## MgO (space group R3m), interstitial Mg
ML-r²SCAN with HSE06 band edges results
remark: further charges may be stable
transition level above valence band (+1/0): 5.7 eV

## amorphous Ni41P23Co24Al12
ML-r2SCAN meta-GGA results
remark: a learned potential made the glass
formation energy: -0.4 eV/atom

## Cd₂Hg₅S₃Te₇ (space group No. 9)
ML-r2SCAN meta-GGA results
electronic permittivity by r2SCAN: 12

## CaSe₂Zn (space group No. 122), point defect Se_Zn
ML-HSE06 hybrid DFT results
remark: further charges may be stable
transition level above valence band (+1/0): 0.7 eV